Q: What does ML-r²SCAN give for the neutral Bi vacancy in In₃SnBi (P2₁/m) (Bi-rich limit)?
A: The formation enthalpy is 0.6 eV.

Q: What does ML-r²SCAN give for the neutral Ba vacancy in BaRhZn₂ (Cmcm) (Ba-rich limit)?
A: The formation enthalpy is 2.5 eV.

Task: estimate the ML-r²SCAN result for the neutral Ba vacancy in Ba₈InGa₂ (C2/m) (Ba-rich limit).
Answer: formation enthalpy 0.8 eV

Task: estimate the ML-r²SCAN result for the neutral Yb vacancy in Yb₁₉Ga₈N₇ (Fm3̄m) (Yb-rich limit).
Answer: formation enthalpy 1.7 eV